{"formula": "glassy gallium-germanium-arsenic-tellurium (7 at.% Ga, 22 at.% Ge, 56 at.% As and 15 at.% Te)", "xc": "ML-r²SCAN+D3", "remark": "a learned potential made the glass", "formation energy per atom [eV atom⁻¹]": 0.00}
{"formula": "amorphous Sb52Si5Se31S12", "xc": "ML-r²SCAN+D3", "remark": "a learned potential made the glass", "formation energy per atom [eV atom⁻¹]": -0.13}
{"formula": "glassy Si21.4Mg12Sc9.4O34.4N22.9", "xc": "ML-r2SCAN meta-GGA", "remark": "a learned potential made the glass", "formation energy per atom [eV atom⁻¹]": -2.31}
{"formula": "glassy Si29.8Y4.9O62N3.3", "xc": "ML-r2SCAN meta-GGA", "remark": "a learned potential made the glass", "formation energy per atom [eV atom⁻¹]": -2.90}
{"formula": "glassy gallium-germanium-sulfur (29 at.% Ga, 12 at.% Ge and 59 at.% S)", "xc": "ML-r²SCAN+D3", "remark": "a learned potential made the glass", "formation energy per atom [eV atom⁻¹]": -0.59}
{"formula": "amorphous Sb27Si17Te43Se13", "xc": "ML-r²SCAN+D3", "remark": "a learned potential made the glass", "formation energy per atom [eV atom⁻¹]": -0.04}
{"formula": "glassy germania", "xc": "ML-r2SCAN meta-GGA", "remark": "a learned potential made the glass", "formation energy per atom [eV atom⁻¹]": -2.09}
{"formula": "amorphous S71Ta29 oxide", "xc": "ML-r2SCAN meta-GGA", "remark": "a learned potential made the glass", "formation energy per atom [eV atom⁻¹]": -2.26}
{"formula": "glassy Ta16.6Al11.7Sn4.2O67.5", "xc": "ML-r2SCAN meta-GGA", "remark": "a learned potential made the glass", "formation energy per atom [eV atom⁻¹]": -2.87}
{"formula": "glassy Si18.6Sr16.1Al6.6O49.9N8.8", "xc": "ML-r2SCAN meta-GGA", "remark": "a learned potential made the glass", "formation energy per atom [eV atom⁻¹]": -2.85}
{"formula": "glassy Si19.3Ti14O66.7", "xc": "ML-r2SCAN meta-GGA", "remark": "a learned potential made the glass", "formation energy per atom [eV atom⁻¹]": -2.94}
{"formula": "glassy germanium-arsenic-tellurium-selenium (7 at.% Ge, 24 at.% As, 62 at.% Te and 7 at.% Se)", "xc": "ML-r²SCAN+D3", "remark": "a learned potential made the glass", "formation energy per atom [eV atom⁻¹]": 0.09}
{"formula": "glassy Si29.1Sc5.1O65.8", "xc": "ML-r2SCAN meta-GGA", "remark": "a learned potential made the glass", "formation energy per atom [eV atom⁻¹]": -3.00}
{"formula": "glassy Ta14Si12.7Sr3.3La2.6O67.5", "xc": "ML-r2SCAN meta-GGA", "remark": "a learned potential made the glass", "formation energy per atom [eV atom⁻¹]": -3.06}
{"formula": "amorphous Si61Sc22La17 oxynitride with 9% N", "xc": "ML-r2SCAN meta-GGA", "remark": "a learned potential made the glass", "formation energy per atom [eV atom⁻¹]": -3.05}
{"formula": "glassy germanium-arsenic-tellurium-selenium (13 at.% Ge, 15 at.% As, 68 at.% Te and 4 at.% Se)", "xc": "ML-r²SCAN+D3", "remark": "a learned potential made the glass", "formation energy per atom [eV atom⁻¹]": 0.08}
{"formula": "glassy Si31.1Y3.8O59.2N5.9", "xc": "ML-r2SCAN meta-GGA", "remark": "a learned potential made the glass", "formation energy per atom [eV atom⁻¹]": -2.79}
{"formula": "amorphous As26Se46Te28", "xc": "ML-r²SCAN+D3", "remark": "a learned potential made the glass", "formation energy per atom [eV atom⁻¹]": 0.04}
{"formula": "amorphous Ge22S29Se49", "xc": "ML-r²SCAN+D3", "remark": "a learned potential made the glass", "formation energy per atom [eV atom⁻¹]": -0.13}
{"formula": "glassy Si21.4Al9.8Y5.1O60.5N3.2", "xc": "ML-r2SCAN meta-GGA", "remark": "a learned potential made the glass", "formation energy per atom [eV atom⁻¹]": -2.97}
{"formula": "glassy germanium-silicon-selenium (46 at.% Ge, 8 at.% Si and 46 at.% Se)", "xc": "ML-r²SCAN+D3", "remark": "a learned potential made the glass", "formation energy per atom [eV atom⁻¹]": -0.11}
{"formula": "glassy germanium-silicon-selenium (8 at.% Ge, 24 at.% Si and 68 at.% Se)", "xc": "ML-r²SCAN+D3", "remark": "a learned potential made the glass", "formation energy per atom [eV atom⁻¹]": -0.33}
{"formula": "amorphous Sb80Mg20 oxynitride with 27% N", "xc": "ML-r2SCAN meta-GGA", "remark": "a learned potential made the glass", "formation energy per atom [eV atom⁻¹]": -1.45}
{"formula": "glassy Al26Si12.2La1.2O51.5N9.1", "xc": "ML-r2SCAN meta-GGA", "remark": "a learned potential made the glass", "formation energy per atom [eV atom⁻¹]": -2.76}
{"formula": "amorphous Al51Y39As10 oxide", "xc": "ML-r2SCAN meta-GGA", "remark": "a learned potential made the glass", "formation energy per atom [eV atom⁻¹]": -3.28}
{"formula": "glassy Si24.3Ta10.4O47.1N18.3", "xc": "ML-r2SCAN meta-GGA", "remark": "a learned potential made the glass", "formation energy per atom [eV atom⁻¹]": -2.29}
{"formula": "amorphous As94La6 oxide", "xc": "ML-r2SCAN meta-GGA", "remark": "a learned potential made the glass", "formation energy per atom [eV atom⁻¹]": -1.88}
{"formula": "glassy Y22Si18.7O37.4N22", "xc": "ML-r2SCAN meta-GGA", "remark": "a learned potential made the glass", "formation energy per atom [eV atom⁻¹]": -2.67}
{"formula": "amorphous Si56Al44 oxide", "xc": "ML-r2SCAN meta-GGA", "remark": "a learned potential made the glass", "formation energy per atom [eV atom⁻¹]": -2.98}
{"formula": "glassy gallium-tellurium-selenium (4 at.% Ga, 51 at.% Te and 45 at.% Se)", "xc": "ML-r²SCAN+D3", "remark": "a learned potential made the glass", "formation energy per atom [eV atom⁻¹]": 0.04}
{"formula": "glassy Al16.7Si10.6La10.6O62.1", "xc": "ML-r2SCAN meta-GGA", "remark": "a learned potential made the glass", "formation energy per atom [eV atom⁻¹]": -3.27}
{"formula": "glassy Si28.3Sr8.7Mg4.6O35.6N22.8", "xc": "ML-r2SCAN meta-GGA", "remark": "a learned potential made the glass", "formation energy per atom [eV atom⁻¹]": -2.25}